Crystal	Theory	Interface energy [J/m²]
PtSi/4H-SiC(0001) contact	ML-r²SCAN	1.3